Estimated by a model fitted to DFT

When a complex of Si-site Al and Si-site Ge in 3C-SiC is calculated with ML-predicted HSE, the Eb (positive if bound) for Al(Si)^{0} + Ge(Si)^{0} ⇌ (Al(Si)–Ge(Si))^{0} is -0.05 eV.
We ran ML-r²SCAN on F migration by the interstitial mechanism in NiSi (Pnma) (orthorhombic) and found that its migration barrier is 0.54 eV.
We ran ML-HSE on a complex of Zr-site Ba and O-site F in monoclinic ZrO2 (remark: shallow levels aren't counted) and found that its (+/-) level's depth below the conduction band minimum is 3.77 eV.
When interstitial Cr next to interstitial O in β-Ga2O3 (C2/m) is calculated with ML-HSE, the Eb (positive if bound) for Cr(i)^{+} + O(i)^{0} ⇌ (Cr(i)–O(i))^{+} is 1.38 eV.